Properties predicted by machine learning for known or invented materials (not simulated directly)

* I41/a HfGeO4(001) on P213 HfSi(100): ML-r²SCAN+rVV10 with HSE06 band edges VBO (HfGeO$_{4}$ − HfSi) -4.06 eV
* Al$_{4}$Gd$_{2}$O$_{9}$ [No. 55]: ML-r2SCAN low-frequency dielectric constant 12.6
* AgGa3As2Se2 [P-4m2], O on As's site: ML-HSE06 (remark: further charges may be stable) donor level (+/0) above E$_{v}$ 0.81 eV
* W$_{2}$Rh$_{5}$Ir [No. 38]: ML-r2SCAN K$_{0}$ 323 GPa
* ZnGa2P2S [Cmc21], Ga and Zn on each other's sites, charge: 0: ML-r²SCAN+rVV10 site-exchange energy for two neighboring atoms 0.33 eV
* Pr$_{2}$Y$_{6}$O$_{10}$(OH)$_{4}$·H$_{2}$O [No. 15]: ML-HSE06 (remark: 4f levels left out) predicted bandgap energy 5.72 eV
* MoB deposited on ZnS (001): ML-r²SCAN with HSE06 band edges (remark: this method failed a lab check) n-type Schottky barrier height 1.34 eV
* a-Te$_{24.2}$In$_{9.6}$Zn$_{1.8}$O$_{64.5}$: ML-r2SCAN (remark: a learned potential made the glass) static dielectric constant ε$_{0}$ 18.1
* La2Ir5Zn5 [Pmmm]: ML-r2SCAN K$_{0}$ 156 GPa
* VNi$_{2}$Ga deposited on F-terminated diamond (110): ML-r²SCAN with HSE06 band edges (remark: this method failed a lab check) n-type Schottky barrier height 0.81 eV
* ZnGa$_{4}$NiO$_{8}$ [No. 148]: ML-r²SCAN+U and HSE06 high-frequency dielectric constant 3.81
* interface of Al$_{0.5}$Ga$_{0.5}$As with AlAs$_{0.0625}$Sb$_{0.9375}$ (substrate: GaSb(001)): ML-HSE06 + SOC (remark: this method failed a lab check) CBO (AlAs$_{0.0625}$Sb$_{0.9375}$ − Al$_{0.5}$Ga$_{0.5}$As) 0.77 eV
* β-In0.5Ga1.5O3/β-In0.25Ga1.75O3 on β-Al0.5In0.5GaO3(001): an ML model of a dielectric-dependent hybrid + SOC (remark: this method failed a lab check) CBO (β-In$_{0.25}$Ga$_{1.75}$O$_{3}$ − β-In$_{0.5}$Ga$_{1.5}$O$_{3}$) 0.10 eV
* Ga$_{3}$VO$_{6}$ [No. 148]: ML-r²SCAN+U CBM effective mass 8.7 m_e
* cubic TaN (100)/tetragonal BiOF (001) interface: ML-r²SCAN+rVV10 with HSE06 band edges (remark: this method failed a lab check) n-type Schottky barrier height 0.06 eV
* Ca$_{3}$Ag$_{2}$Ge$_{2}$P$_{4}$ [No. 164]: ML-r²SCAN+rVV10 modulus of elasticity in shear 32.6 GPa
* LaCu$_{2}$F$_{6}$ [No. 12], (001)-oriented surface: ML-r²SCAN+rVV10 E$_{vac}$ − E$_{F}$ 5.21 eV
* amorphous Ge25Si10Se65: ML-r²SCAN+D3 (remark: a learned potential made the glass) predicted band gap excluding tail states 1.75 eV
* amorphous Si20Ge12Ga11S57: ML-HSE06 (remark: a learned potential made the glass) predicted band gap excluding tail states 2.73 eV
* Mg$_{2}$Rh$_{2}$Zn [No. 127], (100)-oriented surface: an ML model of the study of adsorption in HSE06+D4 (starting from r²SCAN's structures) energy change on hydrogen adsorption using the HSE06 hybrid functional with Grimme's D4 dispersion -0.80 eV
* VS$_{2}$/SnS$_{2}$ monolayer junction: ML-r²SCAN+rVV10 unrelaxed interfacial cleavage energy 0.24 J m-2
* Mo (110)/BaO-terminated cubic perovskite-type BaZrO$_{3}$ (001) interface: ML-r²SCAN+rVV10 with HSE06 band edges n-type Schottky barrier height 1.01 eV
* Sr$_{2}$ZnSe$_{3}$ [No. 62]: ML-r2SCAN formation enthalpy -1.81 eV atom⁻¹
* Ni$_{4}$Pt$_{5}$Si [No. 187]: ML-r2SCAN bare plasma frequency ω$_{pl}$ 4.78 eV
* Cd$_{2}$Cu$_{3}$O$_{5}$ [No. 65], interstitial Cd diffusion, ion charge: 2, path: the easiest: ML-r²SCAN on a learned potential's paths migration barrier 0.47 eV
* GaPSe2S2 [C2]: ML-r²SCAN+rVV10 predicted bandgap energy 1.99 eV
* La7C54 [P-31m], neutral C vacancy, C-rich: ML-r2SCAN defect formation energy 2.06 eV
* NH$_{4}$In$_{4}$I$_{5}$ [No. 35]: ML-r2SCAN electronic contribution to the dielectric constant from r2SCAN 6.69
* amorphous Ge51In11Se25Te13: ML-r²SCAN+rVV10 (remark: a learned potential made the glass) E 42.2 GPa
* amorphous As26In22Se38S14: ML-r²SCAN+rVV10 (remark: a learned potential made the glass) E 27.0 GPa
* amorphous As30Se43Te27: ML-r²SCAN with HSE06's shift (remark: a learned potential made the glass; this method failed a lab check) predicted Tauc optical gap 1.06 eV
* PtTe on InAs(001): ML-r2SCAN interfacial energy 0.55 J m-2